# A fitted model's guesses for possibly hypothetical materials (not calculations)

An antimony vacancy in Sn2BeMgSb4 in No. 82 was studied in ML-HSE06 (remark: further charges may be stable), where its transition level above valence band (+1/0) equals 0.0 eV.
Substitutional germanium on the boron site in K3BAs2 in No. 2 was studied in ML-r2SCAN+rVV10 with HSE06 band edges (remark: further charges may be stable), where its transition level above valence band (+1/0) equals 0.4 eV.
Substitutional nitrogen on the selenium site in InAgP2Se6 in No. 163 was studied in ML-r2SCAN+rVV10 with HSE06 band edges (remark: further charges may be stable), where its transition level above valence band (+1/0) equals 0.1 eV.
Within ML-HSE06, substitutional zinc on the copper site in VMgCuO4 in No. 63 (remark: further charges may be stable) is found to have a transition level above valence band (+1/0) of 1.3 eV.
Within ML-HSE06, N on P's site in CsTlP2S6 in Pmmn (remark: further charges may be stable) is found to have a transition level above valence band (+1/0) of 0.6 eV.
Nb on Ti's site in TiO2 in Pbcn was studied in ML-HSE06 (remark: further charges may be stable), where its transition level above valence band (+1/0) equals 3.7 eV.
Within ML-r2SCAN+rVV10 with HSE06 band edges, substitutional nickel on the zinc site in Be2ZnSeO2 in No. 36 (remark: further charges may be stable) is found to have a transition level above valence band (+1/0) of 0.7 eV.
Substitutional chlorine on the oxygen site in Li2O2 in No. 189 was studied in ML-HSE06 (remark: further charges may be stable), where its transition level above valence band (+1/0) equals 1.0 eV.
Within ML-r2SCAN+rVV10 with HSE06 band edges, a bismuth vacancy in Bi4Mg5Ba in No. 164 (remark: further charges may be stable) is found to have a transition level above valence band (+1/0) of 0.5 eV.
Within ML-DD-RSH-CAM, substitutional niobium on the tungsten site in WCa3O6 in No. 148 (remark: further charges may be stable) is found to have a transition level above valence band (+1/0) of 2.0 eV.
Within ML-HSE06, substitutional fluorine on the oxygen site in Zr2CuO5 in No. 87 (remark: further charges may be stable) is found to have a transition level above valence band (+1/0) of 2.4 eV.
Substitutional chlorine on the sulfur site in HfS2 in No. 227 was studied in ML-HSE06 (remark: further charges may be stable), where its transition level above valence band (+1/0) equals 1.4 eV.
Zr on Sc's site in Ba3Sc4O9 in R-3m was studied in ML-DD-RSH-CAM (remark: further charges may be stable), where its transition level above valence band (+1/0) equals 5.3 eV.
Interstitial O in SrMg2O3 in P-3m1 was studied in ML-r2SCAN with HSE06 band edges (remark: further charges may be stable), where its transition level above valence band (+1/0) equals 0.7 eV.
Within ML-HSE06, an oxygen vacancy in La2P4O13 in No. 20 (remark: further charges may be stable) is found to have a transition level above valence band (+1/0) of 2.5 eV.
Within ML-DD-RSH-CAM, an oxygen vacancy in TaNa3O4 in No. 15 (remark: further charges may be stable) is found to have a transition level above valence band (+1/0) of 5.6 eV.
Within ML-r2SCAN with HSE06 band edges, Mo on Fe's site in Fe3MoO6 in Cm (remark: further charges may be stable) is found to have a transition level above valence band (+1/0) of 1.3 eV.
Substitutional molybdenum on the vanadium site in Cr2V3Mg6RaO14 in No. 2 was studied in ML-DD-RSH-CAM (remark: further charges may be stable), where its transition level above valence band (+1/0) equals 2.3 eV.
Interstitial hydrogen in BiYO4 in No. 13 was studied in ML-r2SCAN with HSE06 band edges (remark: further charges may be stable), where its transition level above valence band (+1/0) equals 2.1 eV.
Within ML-r2SCAN+rVV10 with HSE06 band edges, antisite ruthenium on the sulfur sublattice in ordered RuSe0.25S1.75 in No. 146 (remark: further charges may be stable) is found to have a transition level above valence band (+1/0) of 0.7 eV.
Within ML-r2SCAN+rVV10 with HSE06 band edges, substitutional lithium on the gallium site in GaInAg2Te4 in No. 82 (remark: further charges may be stable) is found to have a transition level above valence band (+1/0) of 0.0 eV.
Within ML-DD-RSH-CAM, interstitial Ta in Sr2TaN3 in C2221 (remark: further charges may be stable) is found to have a transition level above valence band (+1/0) of 2.8 eV.
A phosphorus vacancy in CaGe7P10 in No. 1 was studied in ML-DD-RSH-CAM (remark: further charges may be stable), where its transition level above valence band (+1/0) equals 0.5 eV.
Ce on Au's site in AuAsO4 in C2/c was studied in ML-r2SCAN with HSE06 band edges (remark: further charges may be stable), where its transition level above valence band (+1/0) equals 2.2 eV.